Estimates for ideal, clean interfaces

CoF2(100) on SrTa2O6(100) by surrogate r2SCAN+rVV10 -> W_sep 1.2 J/m^2
interface between AgMg(110) and MgB2(10−11) (aluminium diboride structure) by surrogate r2SCAN+rVV10 (remark: this method has passed no lab check, and failed one on pairs that react) -> W_sep 1.81 J/m^2
P63/mmc MoS2(0001) on P-3m1 CaMg2Sb2(0001) by surrogate r2SCAN+rVV10 -> W_sep 0.43 J/m^2
Na2HgO2(001) on MgSiN2(100) by surrogate r2SCAN+rVV10 -> W_sep 1.05 J/m^2